Rough figures, taken from calculations and perturbed at random.

If approximate DFT-r2SCAN is used for the Si0.75Ge0.25/Si(110) heterojunction with O incorporated interstitially at the interface (1.19×10¹⁴ per cm²) (remark: the alloy is an ordered stand-in), the resulting relative energy of an interstitial in the bulk of Si0.75Ge0.25 (main interface site as zero) is -0.1 eV.
What does approximate DFT-r2SCAN give for the metastable trap level Et − Ev (0/-) of N on O's site next to Si on Zr's site in monoclinic ZrO2 (P21/c)? 1.0 eV.
Method: approximate DFT-r2SCAN; property: binding energy of the complex (H_i• + H_i• ⇌ (H_i-H_i)••, > 0 is attractive); structure: the hydrogen interstitial paired with the hydrogen interstitial in baddeleyite-type hafnium dioxide; value: about -0.13 eV.
Applied to carbon replacing boron paired with the hydrogen interstitial in boron nitride (F-43m), approximate DFT-HSE06 gives the trap depth Ec − Et (2+/+) as 4.0 eV.
